ML estimates for known or invented materials

compound & symmetry & method & interband part of Im ε(ω) at a photon energy of 1.25 eV \\
\hline
Al5Co2Pt & #139 & ML-r²SCAN & 19.8 \\